Estimates, from a fitted model

For each compound: ML-estimated lattice constant c [ångströms]; ML-estimated room-temperature thermal conductivity [W m⁻¹ K⁻¹]
P4/nmm PrSn2Pt2 | 10.3, 17.4
P4/mbm CsAuSe2 | 6.3, 0.58
P6_3/m FeV2N12Cl3 | 7.1, 3.10
R-3m Nd2NiSi4Al6 | 43.8, 21.6
R-3 TeCl6 | 15.3, 1.09
P63/mmc K3NaRu2O9 | 13.5, 1.70
P-3m1 Al6Cs2Ge3Te14 | 11.0, 0.74
P3_121 Mo2LaKH2O9 | 9.4, 1.51
P-4c2 LiMoH6 | 7.7, 3.86
I4_1/amd Yb4Ge2Se3O7 | 8.8, 2.83
I4_1/amd V2Fe0.8Co0.2O4 | 9.3, 5.3
P63/mmc ZrGaSn | 9.7, 15.6
P6_3/mmc Gd10SAl3 | 7.5, 2.84
R-3 Mn3CuH6O10 | 10.2, 2.84
I4/mmm Pt2NdB2C | 10.8, 13.2
P-3m1 Hf(AgP)2 | 7.3, 11.5
R-3 SrB12H12S8 | 9.9, 3.85
R-3c SnTe6Br3 | 11.9, 0.60
P-3m1 W2DyCsO8 | 8.6, 1.94
I4/mmm Fe2Gd0.99Ce0.01Si2 | 10.8, 13.7
P-6m2 AuGaAl | 5.8, 58
P-62m Ge2Rh6B | 3.76, 11.3
P63mc YbEuSi4P7 | 9.0, 3.98
P6_3/mmc Ru0.8Au0.2 | 5.9, 57